These calculated values have been blurred a little, so none is exact

According to approximate HSE06, B on Ga's site next to a vacancy of Ga in wurtzite GaN (P63mc) (remark: B_Ga–v_Ga can rearrange into a lower defect) has a binding energy E_b ((B_{Ga}–V_{Ga})′ from B_{Ga}^× + V_{Ga}′, positive means attraction) of 1 eV.